Surrogate-model predictions for known or invented materials (not calculations):

compound; theory; remark; conduction band offset E_c(second layer) − E_c(first layer) [eV]
Si0.5625Ge0.4375/Al0.5625Ga0.4375As0.9375Sb0.0625 heterojunction, pseudomorphic on In0.3Ga0.7As(110); ML-HSE06 + SOC; this method failed a lab check; 0.59